Machine-learning estimates, not calculations

Q: What does ML-estimated r2SCAN+rVV10 give for Heusler Co₂FeGa(100) covered by A15 Cr₃Si(100)?
A: The W_sep is 4.61 J m⁻².

Task: estimate the ML-estimated r2SCAN+rVV10 result for hexagonal Sc₅Si₃(101̄0) covered by orthorhombic Ta₅B₆(010).
Answer: W_sep 4.18 J m⁻²

Task: estimate the ML-estimated r2SCAN+rVV10 result for hexagonal TaB₂(101̄2) covered by CaCu5-type YCo₅(101̄0).
Answer: W_sep 4.64 J m⁻²

Task: estimate the ML-estimated r2SCAN+rVV10 result for P63/mmc Lu(0001) on I4/mmm NbGa3(112).
Answer: W_sep 3.1 J m⁻²

Task: estimate the ML-estimated r2SCAN+rVV10 result for bcc Ta(110) covered by cubic MgPd(110).
Answer: W_sep 3.26 J m⁻²

Task: estimate the ML-estimated r2SCAN+rVV10 result for P63/mmc InSe(0001) on P63mc CdS(0001)A.
Answer: W_sep 0.27 J m⁻²

Q: What does ML-estimated r2SCAN+rVV10 give for a film of Zn(0001) on YVO₄(100) (remark: this method failed a lab check: a work of adhesion's change between two substrates)?
A: The W_sep is 0.47 J m⁻².

Task: estimate the ML-estimated r2SCAN+rVV10 result for Chevrel-phase Mo₃Te₄(101̄1) covered by hexagonal MgB₂(101̄0).
Answer: W_sep 1.13 J m⁻²

Task: estimate the ML-estimated r2SCAN+rVV10 result for cubic Ir(111) covered by tetragonal Hf₂Si(211).
Answer: W_sep 5.37 J m⁻²

Q: What does ML-estimated r2SCAN+rVV10 give for orthorhombic PtGe(001) covered by monoclinic Nb₆C₅(111̄)?
A: The W_sep is 3.04 J m⁻².

Task: estimate the ML-estimated r2SCAN+rVV10 result for cubic Si(100) covered by cubic MgSe(100).
Answer: W_sep 0.77 J m⁻²

Q: What does ML-estimated r2SCAN+rVV10 give for half-Heusler TmNiSb(110) covered by cubic MgSe₂(110)?
A: The W_sep is 1.88 J m⁻².

Task: estimate the ML-estimated r2SCAN+rVV10 result for Y(0001) on LiYF4(112) (scheelite structure) (remark: this method failed a lab check: a work of adhesion's change between two substrates).
Answer: W_sep 0.88 J m⁻²

Task: estimate the ML-estimated r2SCAN+rVV10 result for a film of Pt(001) on Ti-ended Ti₃AlC₂(0001) (remark: this method has passed no lab check, and failed one on pairs that react).
Answer: W_sep 6.69 J m⁻²

Q: What does ML-estimated r2SCAN+rVV10 give for cubic CsH(100) covered by hexagonal BeO(101̄0)?
A: The W_sep is 0.59 J m⁻².

Q: What does ML-estimated r2SCAN+rVV10 give for tetragonal Cu₂S(101) covered by fcc Ag(100) (remark: this method failed a lab check: work of separation)?
A: The W_sep is 1.35 J m⁻².

Q: What does ML-estimated r2SCAN+rVV10 give for cubic MnO(100) covered by tetragonal TiH₂(112) (remark: this method failed a lab check: work of separation)?
A: The W_sep is 1.83 J m⁻².

Task: estimate the ML-estimated r2SCAN+rVV10 result for I4/mmm La2BiO2(101) on Fm-3m HfN(100).
Answer: W_sep 1.49 J m⁻²

Q: What does ML-estimated r2SCAN+rVV10 give for P6/mmm SrAg5(11-21) on Cm AlGa3N4(010) [wurtzite (11-20)] (remark: this method failed a lab check: work of separation)?
A: The W_sep is 1.44 J m⁻².

Task: estimate the ML-estimated r2SCAN+rVV10 result for tetragonal Mn₂Au(001) covered by monoclinic TaS₃(102̄).
Answer: W_sep 2.15 J m⁻²

Task: estimate the ML-estimated r2SCAN+rVV10 result for cubic NiAl(110) covered by D03 Fe₃Si(111).
Answer: W_sep 2.99 J m⁻²

Task: estimate the ML-estimated r2SCAN+rVV10 result for fcc Cu(111) covered by α-Ti₂Se(010).
Answer: W_sep 2.64 J m⁻²

Q: What does ML-estimated r2SCAN+rVV10 give for Pca21 CoAsS(010) on R-3m NaLuS2(10-14)?
A: The W_sep is 0.81 J m⁻².

Task: estimate the ML-estimated r2SCAN+rVV10 result for Fd-3m ZrW2(100) on P-43m Cu3TaSe4(100) (remark: this method failed a lab check: work of separation).
Answer: W_sep 2.2 J m⁻²

Q: What does ML-estimated r2SCAN+rVV10 give for cubic MgAg(100) covered by monoclinic NbTe₂(101̄)?
A: The W_sep is 0.86 J m⁻².

Task: estimate the ML-estimated r2SCAN+rVV10 result for rhombohedral HgIn(011̄2) covered by fcc Ag(111).
Answer: W_sep 1.53 J m⁻²

Task: estimate the ML-estimated r2SCAN+rVV10 result for tetragonal Zr₅Te₄(110) covered by hexagonal Tc(101̄1).
Answer: W_sep 2.28 J m⁻²

Task: estimate the ML-estimated r2SCAN+rVV10 result for orthorhombic Bi₂GeO₅(110) covered by tetragonal BaSrTi₂O₆(100) [perovskite (110)].
Answer: W_sep 1.12 J m⁻²

Q: What does ML-estimated r2SCAN+rVV10 give for I4/mcm V5Si3(110) on P213 RuSi(110) (remark: this method failed a lab check: work of separation)?
A: The W_sep is 4.42 J m⁻².

Q: What does ML-estimated r2SCAN+rVV10 give for tetragonal GeO₂(100) covered by zircon-type HfSiO₄(100)?
A: The W_sep is 0.33 J m⁻².

Task: estimate the ML-estimated r2SCAN+rVV10 result for Rh(001) on MgSiN2(100) (β-NaFeO2 structure) (remark: this method failed its lab check).
Answer: W_sep 2.89 J m⁻²

Task: estimate the ML-estimated r2SCAN+rVV10 result for cubic Rb₂Se(110) covered by cubic NaCl(100).
Answer: W_sep 0.28 J m⁻²